A machine-learned model estimated all of the following values to approximate the stated functional; they are not calculations or measurements. Some random noise has been added.

Note on the Li_i defect at the plane of contact between CoSi and Ge(111) (remark: an idealized interface): segregation energy (energy change on moving the dopant from inside the semiconductor to its most stable interface site) with estimated r2SCAN is -0.8 eV.
Entry for the S_Si substitutional defect at the interface between amorphous Ta0.6Si0.4O2.3 and Si(001) (remark: an idealized interface; a learned potential made the glass): estimated r2SCAN best-site segregation energy (interface minus semiconductor interior) = -0.76 eV.
Result for an interface between ZrIr3 (relaxed from COD 1523584) and Si(111) containing interstitial O (remark: an idealized interface), estimated r2SCAN level, interfacial dopant segregation energy: -0.42 eV.
If you need the segregation energy (minimum dopant energy over interface sites minus its energy within the semiconductor) for a substitutional S atom at the interface of Si(001) with an overlayer of amorphous TiO2 (remark: an idealized interface; a learned potential made the glass), estimated r2SCAN gives -2.37 eV.
Estimated r2SCAN interfacial segregation energy for an interstitial Li atom at the Si(001) face beneath a layer of amorphous Zr0.9Al0.1O1.95 (remark: an idealized interface; a learned potential made the glass): -1.5 eV.
As for the Pt2Ge/Si(111) heterointerface hosting the F_i defect (remark: an idealized interface), the dopant segregation energy with estimated r2SCAN comes out at -0.09 eV.
For interstitial Nb where TaSi2 meets Ge(110) (remark: an idealized interface), the estimated r2SCAN segregation energy (best interface site versus semiconductor bulk, negative values favour pile-up) is -3.39 eV.
Method: estimated r2SCAN; property: bulk-to-interface transfer energy (dopant energy at the best interface site minus that in the semiconductor); structure: amorphous Al0.8Y0.2O1.5 on Ge(001) with a single O interstitial at the interface (remark: an idealized interface; a learned potential made the glass); value: about -0.18 eV.
The estimated r2SCAN number for the best-site segregation energy of Mg on the Si sublattice where amorphous Al0.5Ca0.5O0.91N0.23 meets Si3Ge(001) (remark: an idealized interface; a learned potential made the glass) is -1.5 eV.
System: an interface between W (bcc) and Ge(001) containing an extra Mn atom between lattice sites (remark: an idealized interface); functional: estimated r2SCAN; dopant segregation energy (positive if the dopant prefers the semiconductor interior to every interface site): -2.27 eV.
When an interstitial Pd atom at the SiGe(110) face beneath a layer of V3Ge (remark: an idealized interface) is treated with estimated r2SCAN, the segregation energy (energy change on moving the dopant from inside the semiconductor to its most stable interface site) is about -1.9 eV.
The estimated r2SCAN result for the interfacial dopant segregation energy of the BaSi6 (relaxed from COD 8103027)/Si(001) heterointerface hosting a single W interstitial (remark: an idealized interface) is -1.1 eV.
Checked the estimated r2SCAN dopant segregation energy (positive if the dopant prefers the semiconductor interior to every interface site) for the Fe interstitial at the Si(001) face beneath a layer of Hf2Pd (remark: an idealized interface) and got -3.17 eV.
When the N_Ge substitutional defect at the junction of ZrSi2 and Ge(111) (remark: an idealized interface) is treated with estimated r2SCAN, the interface segregation energy is -3.8 eV.
Density functional theory with estimated r2SCAN puts the solute segregation energy (energy with the dopant at its preferred interface site less that with it in the semiconductor) for the Cd (hcp)/Si(111) interface with Te at a site normally held by Si (remark: an idealized interface) at -2.36 eV.
Question: For a single O interstitial at the interface of SiGe(001) with an overlayer of ScSi (CrB type) (remark: an idealized interface), what is the interfacial segregation energy in estimated r2SCAN? Answer: -2.6 eV.
For the bulk-to-interface segregation energy of ErSi on Ge(001) with interstitial S at the interface (remark: an idealized interface), estimated r2SCAN yields -2.75 eV.
For amorphous Sc0.6La0.4O1.5 on Si(001) with one vanadium atom in an interstitial position at the interface (remark: an idealized interface; a learned potential made the glass), the estimated r2SCAN bulk-to-interface segregation energy is -2.7 eV.
